Ag(111)/C-terminated W2C(110) (ζ-Fe2N type) interface by ML-r2SCAN+rVV10 (remark: this method failed a lab check) → work of separation 1.99 J/m²
Ag(111)/InTaO4(−111) (wolframite type) interface by ML-r2SCAN+rVV10 (remark: this method failed a lab check) → work of separation 0.85 J/m²
Ce(001) on Ta3N5(110) (pseudobrookite structure) by ML-r2SCAN+rVV10 (remark: this method failed a lab check) → work of separation 2.56 J/m²
NiAl(110)/WO3(010) (monoclinic tungsten trioxide type) interface by ML-r2SCAN+rVV10 (remark: this method failed a lab check) → work of separation 0.89 J/m²